{"compound": "Y3Ir on an a-Al2O3 substrate, with 7 interfacial O atoms per nm²", "method": "ML-DFT (r2SCAN)", "remark": "a learned potential made the glass", "work of separation with slabs frozen at the interface geometry [J m⁻²]": 2.87}
{"compound": "amorphous Al67Pb33 oxide", "method": "ML-r2SCAN+rVV10", "remark": "a learned potential made the glass", "formation energy [eV per atom]": -2.63}
{"compound": "NiInNbSe3 (100)", "space_group": "No. 11", "method": "ML-RPBE", "E_ads(H) from RPBE [eV]": 0.68}
{"compound": "CaSi4O9", "space_group": "P321", "system": "interstitial O", "method": "ML-DD-RSH-CAM", "remark": "further charges may be stable", "(0/1−) acceptor level above the valence band [eV]": 5.01}
{"compound": "CaSnN2 (101)", "space_group": "No. 122", "system": "from the bulk band edges", "method": "ML-r2SCAN+rVV10", "ionisation energy [eV]": 3.60}
{"compound": "RaAu2SnS4", "space_group": "I222", "system": "Sr on Au's site", "method": "ML-r2SCAN with HSE06 band edges", "remark": "further charges may be stable", "(1+/0) donor level above the valence band [eV]": 1.49}
{"compound": "HfAg2", "space_group": "I4/mmm", "system": "neutral Hf vacancy, Hf-rich", "method": "ML-DFT (r2SCAN)", "formation energy E_f [eV]": 1.87}
{"compound": "α-FeSi2/6H-SiC(000-1) interface", "method": "ML-r2SCAN with HSE06 band edges", "remark": "this method failed a lab check", "n-type Schottky barrier [eV]": 0.86}
{"compound": "bilayer Mn2Ga2Se5", "method": "ML-r2SCAN+rVV10", "remark": "this method failed a lab check", "work of adhesion (Wad) [J m⁻²]": 0.272}
{"compound": "Ba2SnO4", "space_group": "No. 62", "system": "Sn self-interstitial (Sn(i))", "method": "ML-hybrid DFT (HSE06)", "remark": "further charges may be stable", "(1+/0) donor level above the valence band [eV]": 3.48}
{"compound": "CaS", "space_group": "No. 225", "system": "S-site vacancy (V(S))", "method": "ML-DD-RSH-CAM", "remark": "further charges may be stable", "(1+/0) donor level above the valence band [eV]": 3.23}
{"compound": "Ir(001)/MgWO4(−111) (wolframite structure) interface", "method": "ML-r2SCAN+rVV10 with HSE06 band edges", "n-type Schottky barrier [eV]": 1.35}